Machine-learning estimates, not calculations

## cubic ScPd3(111) covered by CsCl-type NdHg(111)
estimated r2SCAN+rVV10 results
work of separation: 2.8 J/m²